Estimates for ideal, clean interfaces

Calculations on a lithium(110)/molybdenum trioxide (100) stack with estimated r2SCAN+rVV10 (remark: this method failed a lab check: a work of adhesion's change between two substrates) yield a work of separation of 4.1 J/m².
Calculations on the Im-3m sodium(110)/Fm-3m LaMg3(110) interface with estimated r2SCAN+rVV10 yield a work of separation of 0.8 J/m².
Calculations on the Im-3m molybdenum(111)/Fm-3m nickel disilicide (111) interface with estimated r2SCAN+rVV10 yield a work of separation of 4.09 J/m².
With estimated r2SCAN+rVV10, we obtain for the Imm2 copper germanium telluride (121)/P-31m barium antimonate (11-20) interface (remark: this method failed a lab check: work of separation) a work of separation of 1.05 J/m².
With estimated r2SCAN+rVV10, we obtain for the P21/c molybdenum dioxide (10-1)/Im-3m vanadium(110) interface a work of separation of 4.6 J/m².
Calculations on the Fm-3m rhodium(110)/P4/nmm zirconium silicon sulfide (001) interface with estimated r2SCAN+rVV10 yield a work of separation of 2.19 J/m².
Calculations on Cmce CoGe2(201) on I41/amd Sn(100) with estimated r2SCAN+rVV10 yield a work of separation of 1.38 J/m².
Calculations on the Fm-3m tantalum carbide (100)/I-42d silver gallium sulfide (110) interface with estimated r2SCAN+rVV10 (remark: this method failed a lab check: work of separation) yield a work of separation of 0.99 J/m².
Calculations on the P63/mmc Ti2GaN(0001)/P63/mmc chromium aluminum carbide (0001) interface with estimated r2SCAN+rVV10 yield a work of separation of 5.75 J/m².
With estimated r2SCAN+rVV10, we obtain for Hf(0001) on HfO2(001) (tetragonal zirconia structure) (remark: this method failed a lab check: a work of adhesion's change between two substrates) a work of separation of 2.42 J/m².
Calculations on F-43m CdSe(110) on R-3c NdAlO3(10-14) with estimated r2SCAN+rVV10 yield a work of separation of 0.68 J/m².
With estimated r2SCAN+rVV10, we obtain for Fm-3m Ca(100) on C2/m Ga4GeO8(20-1) (remark: this method failed a lab check: work of separation) a work of separation of 1.78 J/m².
With estimated r2SCAN+rVV10, we obtain for P21/c NdSe2(100) on Pm-3m SrZrO3(100) a work of separation of 1.09 J/m².
Calculations on the P4/nmm bismuth oxychloride (001)/F-43m Li2AgSb(110) interface with estimated r2SCAN+rVV10 yield a work of separation of 0.52 J/m².
Calculations on the R32 trinickel diselenide (10-11)/I4/mmm Ba3In2O6(001) interface with estimated r2SCAN+rVV10 (remark: this method failed a lab check: work of separation) yield a work of separation of 1.07 J/m².
Calculations on the Pm-3m YZn(100)/Cmcm FeAl6(001) interface with estimated r2SCAN+rVV10 yield a work of separation of 2.84 J/m².
Calculations on the Pnma Ru2Si(010)/R-3m boron subarsenide (10-11) interface with estimated r2SCAN+rVV10 (remark: this method failed a lab check: work of separation) yield a work of separation of 3.66 J/m².
Calculations on the P63/mmc Mo2GaC(10-10)/Ibam Ba2ZnBi2(011) interface with estimated r2SCAN+rVV10 (remark: this method failed a lab check: work of separation) yield a work of separation of 1.07 J/m².
With estimated r2SCAN+rVV10, we obtain for the P63/mmc Ti2AlN(0001)/P21/m hafnium triselenide (001) interface (remark: this method failed a lab check: work of separation) a work of separation of 3.12 J/m².
Calculations on the I4/mmm molybdenum disilicide (001)/C2/m indium germanate (010) interface with estimated r2SCAN+rVV10 (remark: this method failed a lab check: work of separation) yield a work of separation of 2.43 J/m².
With estimated r2SCAN+rVV10, we obtain for Fm-3m Cu(110) on Pnma BaCO3(001) (remark: this method failed a lab check: work of separation) a work of separation of 0.5 J/m².
Calculations on the Fddd titanium disilicide (001)/Fm-3m lead sulfide (111) interface with estimated r2SCAN+rVV10 (remark: this method failed a lab check: work of separation) yield a work of separation of 0.89 J/m².
Calculations on the I4/m Nb4N5(001)/Fdd2 palladium tetrafluoride (100) interface with estimated r2SCAN+rVV10 (remark: this method failed a lab check: work of separation) yield a work of separation of 4.88 J/m².
Calculations on Pa-3 FeS2(100) on I41/a BaMoO4(001) with estimated r2SCAN+rVV10 yield a work of separation of 1.22 J/m².